Predictions of a model fitted to DFT for real and hypothetical materials

## amorphous SiO2/HfO2 with an oxide layer of Ga
ML-r2SCAN results
remark: a learned potential made the glass; this method failed a lab check; the HfO2 is largely crystalline
shift in threshold voltage: 0.134 V

## a-SiO2/a-HfO2 heterostructure with a ternary oxide interlayer of 50 cation% Al and 50 cation% Lu
ML-r2SCAN results
remark: a learned potential made the glass; this method failed a lab check; the HfO2 is largely crystalline
shift in threshold voltage: -0.091 V

## a-SiO2/a-HfO2 heterostructure with a ternary oxide interlayer of 75 cation% La and 25 cation% Cs
ML-r2SCAN results
remark: a learned potential made the glass; this method failed a lab check; the HfO2 is largely crystalline
shift in threshold voltage: -0.960 V

## a-SiO2/a-HfO2 heterostructure with a ternary oxide interlayer of 75 cation% Gd and 25 cation% Cs
ML-r2SCAN results
remark: a learned potential made the glass; this method failed a lab check; the HfO2 is largely crystalline
shift in threshold voltage: -0.795 V